Crystal; Space group; Case; Method; Remark; Result
HfGeS₃; #148; -; ML-G0W0 with spin-orbit coupling; -; estimated bandgap 1.46 eV
film of Ti₂In₅ on InGaAs₂(001); -; -; ML-r2SCAN with HSE06 band edges; this method failed a lab check; electron injection barrier -0.12 eV
(01-12) NbTlO₃ surface; #148; from the bulk band edges; ML-HSE06; -; IP 5.62 eV
glassy 80.9ZnO·6.2In₂O₃·6.2Ga₂O₃·6.7SnO₂; -; -; ML-r²SCAN; a learned potential made the glass; static dielectric constant ε_0 13.2
LaYNi2Te5; P21/m; -; ML-r2SCAN+rVV10; -; formation enthalpy -1.01 eV atom⁻¹
Ag₃Ga₃Mg₂Ca₂Se₁₀; #155; -; ML-r2SCAN+rVV10; -; shear modulus 18.8 GPa
melt-quenched amorphous Co₇₂Al₂₁Sc₄C₃; -; -; ML-r²SCAN; "a learned potential made the glass; the modulus is about 15% above a fully relaxed glass's"; Young modulus 145 GPa
BaSrGa₄Si₂Sn₂; #216; -; ML-r²SCAN; -; estimated bandgap 0.00 eV